Crystal; Space group; Method; Result
C14H10CdN6S2; C2/c, monoclinic; ML-r2SCAN+rVV10 shifted to the HSE06 gap; Abbe number 16.8
Ba3Ti3O6(BO3)2; P-62m, hexagonal; ML-DFT-r2SCAN; distance to the next valence band 0.003 eV
K2(NH3)4SO4; P-421c, tetragonal; ML-r2SCAN+rVV10; distance to the next conduction band 1.21 eV
Ca7Nb14P7PdPt15; P1, triclinic; ML-DFT-r2SCAN; colour CIELAB (L*) 76.0
GaAl2; Fd-3m; ML-DFT-r2SCAN; net moment 0.000 μB/atom
Y4ZnGe; P-3m1, trigonal; ML-DFT-r2SCAN; lowest plasmon 13.0 eV
KNa3Y4P8S24; P-1, triclinic; ML-r2SCAN+rVV10 and r2SCAN; electron polaron binding 94 meV
K4AsP21I2; P-1, triclinic; ML-r2SCAN+rVV10; electron mass (along c) 1.06 m_e